Surrogate-model predictions

P-3m1 MgI2(0001) on P42/nmc ZrO2(001)
functional: ML-estimated r²SCAN+rVV10
interface separation energy: 0.28 J/m²

I-43d Y2C3(110) on R-3m RbNdS2(10-14)
functional: ML-estimated r²SCAN+rVV10
remark: this method failed a lab check: work of separation
interface separation energy: 1.01 J/m²

film of cubic YPt3(110) on cubic NaBr(100)
functional: ML-estimated r²SCAN+rVV10
remark: this method failed a lab check: work of separation
interface separation energy: 0.69 J/m²

film of B2 TmTl(110) on cubic CdTe(110)
functional: ML-estimated r²SCAN+rVV10
remark: this method failed a lab check: work of separation
interface separation energy: 1.16 J/m²

film of cubic YIr2(111) on tetragonal GeO2(100)
functional: ML-estimated r²SCAN+rVV10
remark: this method failed a lab check: work of separation
interface separation energy: 2.3 J/m²

film of cubic TmMg(100) on cubic ZnAl2O4(100)
functional: ML-estimated r²SCAN+rVV10
remark: this method failed a lab check: work of separation
interface separation energy: 3.82 J/m²

film of hexagonal LiPd(10-11) on cubic Fe4N(110)
functional: ML-estimated r²SCAN+rVV10
interface separation energy: 2.49 J/m²

film of rhombohedral AgScO2(0001) on rhombohedral RhF3(01-12)
functional: ML-estimated r²SCAN+rVV10
interface separation energy: 1.22 J/m²